1. LaSi/AlGaAs$_{2}$ (001) stack: ML-DFT (r2SCAN) specific interfacial energy -0.68 J/m2
2. Ag2Mn(BO3)2 (R-3), (3-1-21) surface: ML-DFT (r2SCAN) E$_{vac}$ − E$_{VBM}$ 5.88 eV
3. Ni$_{4}$RhMnAl$_{4}$(11-20) surface (R3m): an ML model of the study of adsorption in HSE06+D4 (starting from r2SCAN's structures) HSE06-D4 E$_{ad}$ of H -0.69 eV
4. CaV$_{2}$(P$_{2}$O$_{7}$)$_{2}$ (P-1): ML-r2SCAN+U (remark: without LO-TO splitting) top zone-centre optical mode 1239 cm^-1
5. ZrCoSi$_{2}$ (Immm): ML-DFT (r2SCAN) electron-phonon resistivity at 300 K 38.9 micro-ohm cm
6. crystalline Cd on amorphous HfSiO4: ML-DFT (r2SCAN) (remark: a learned potential made the glass) work of separation with slabs frozen at the interface geometry 0.22 J/m2
7. interface of In$_{0.8125}$Al$_{0.0625}$Ga$_{0.125}$P with GaAs$_{1-x}$Sb$_{x}$ (x = 0.625), strained to In$_{0.875}$Al$_{0.125}$As (001): ML-HSE06 + spin-orbit coupling (remark: this method failed a lab check) valence band offset of In$_{0.8125}$Al$_{0.0625}$Ga$_{0.125}$P with respect to GaAs$_{0.375}$Sb$_{0.625}$ -0.73 eV
8. YPt$_{4}$(010) surface (P-1): ML-RPBE OH adsorption energy (RPBE) -0.35 eV
9. SrZn$_{2}$As$_{2}$ (0001) (P-3m1)/AlSb (110) (F-43m) heterointerface: ML-r2SCAN+rVV10 with HSE06 band edges valence band offset of SrZn$_{2}$As$_{2}$ with respect to AlSb 0.12 eV
10. HgCd(SHfN)4 (I-4): ML-DFT (r2SCAN) (remark: without LO-TO splitting) top zone-centre optical mode 664 cm^-1
11. Sc$_{3}$HfSi$_{4}$O$_{13}$N (P2/m): ML-hybrid DFT (HSE06) (remark: without LO-TO splitting) top zone-centre optical mode 1135 cm^-1
12. interface of In$_{x}$Ga$_{1-x}$P (x = 0.625) with Al$_{0.8125}$Ga$_{0.1875}$As$_{0.625}$Sb$_{0.375}$, strained to GaAs (001): ML-HSE06 + spin-orbit coupling (remark: this method failed a lab check) valence band offset of In$_{0.625}$Ga$_{0.375}$P with respect to Al$_{0.8125}$Ga$_{0.1875}$As$_{0.625}$Sb$_{0.375}$ -0.64 eV
13. melt-quenched amorphous Se-Ga-Te (14 at.% Ga and 10 at.% Te, balance Se): ML-r2SCAN+D3 (remark: a learned potential made the glass) ΔE$_{f}$ -0.12 eV/atom
14. YInO3/Sr0.5Pb0.5Zr0.25Ti0.75O3 on K0.5Ag0.5TaO3(001): an ML model of a dielectric-dependent hybrid + spin-orbit coupling (remark: this method failed a lab check) conduction band offset of Sr$_{0.5}$Pb$_{0.5}$Zr$_{0.25}$Ti$_{0.75}$O$_{3}$ with respect to YInO$_{3}$ -1.50 eV
15. La$_{3}$Ti on an a-SiO$_{2}$ substrate: ML-DFT (r2SCAN) (remark: a learned potential made the glass) work of separation with slabs frozen at the interface geometry 2.94 J/m2
16. In2SbP (R3m), Sb and In on each other's sites, charge: 0: ML-r2SCAN+rVV10 defect formation energy E$_{form}$ of a closely spaced antisite pair 1.82 eV
17. interface of InP$_{1-x}$Sb$_{x}$ (x = 0.0625) with In$_{x}$Al$_{1-x}$As (x = 0.4375), strained to InP (001): ML-HSE06 + spin-orbit coupling (remark: this method failed a lab check) valence band offset of InP$_{0.9375}$Sb$_{0.0625}$ with respect to In$_{0.4375}$Al$_{0.5625}$As 0.03 eV
18. ordered Mg$_{0.25}$Hg$_{0.75}$S(102) surface (I-42m), from the bulk band edges: ML-hybrid DFT (HSE06) E$_{vac}$ − E$_{VBM}$ 6.47 eV
19. La$_{2}$GdO$_{4}$ (P-3m1): ML-DFT (r2SCAN) formation energy from the elements -3.50 eV/atom
20. tetragonal ordered K0.5Rb1.5NaNbO4 (I-4): ML-PBE0 high-frequency dielectric constant ε$_{∞}$ 2.49
21. Sc$_{2}$P$_{3}$N$_{7}$ (P-42$_{1}$m): ML-DFT (r2SCAN) predicted VBM–CBM gap 3.02 eV
22. Ba$_{17}$Bi$_{12}$Sb$_{2}$As$_{2}$ (P6$_{3}$mc): ML-r2SCAN+rVV10 predicted VBM–CBM gap 0.63 eV
23. film of Mg (0001) on SiO$_{2}$ (110) (rutile structure): ML-r2SCAN+rVV10 with HSE06 band edges E$_{c}$ − E$_{F}$ at the interface 2.87 eV
24. GeCuTe$_{2}$O$_{7}$ (Ama2): ML-DFT (r2SCAN) mean linear CTE at 300 K 8.6 ×10⁻⁶ K⁻¹